Approximate values from a learned model for materials that may not exist

When a β-Al₀.₅In₀.₂₅Ga₁.₂₅O₃/β-In₀.₅Al₀.₅GaO₃ heterostructure, coherently strained to (010)-oriented β-Al₁.₂₅Ga₀.₇₅O₃ is calculated with an ML model of a dielectric-dependent hybrid+SOC (remark: this method failed a lab check), the electron barrier from the first layer into the second is -0.38 eV.

We ran an ML model of a dielectric-dependent hybrid+SOC on a β-AlGaO₃/β-AlGa₀.₅In₀.₅O₃ heterostructure, coherently strained to (001)-oriented β-Ga₂O₃ (remark: this method failed a lab check) and found that its electron barrier from the first layer into the second is -0.75 eV.

When an Ag₀.₅K₀.₅NbO₃/BaSnO₃ heterostructure, coherently strained to (001)-oriented SrTiO₃ is calculated with an ML model of a dielectric-dependent hybrid+SOC (remark: this method failed a lab check), the electron barrier from the first layer into the second is 0.22 eV.

When SrZr0.5Ti0.5O3/BaTiO3 on LaIn0.5Lu0.5O3(001) is calculated with an ML model of a dielectric-dependent hybrid+SOC (remark: this method failed a lab check), the electron barrier from the first layer into the second is -0.97 eV.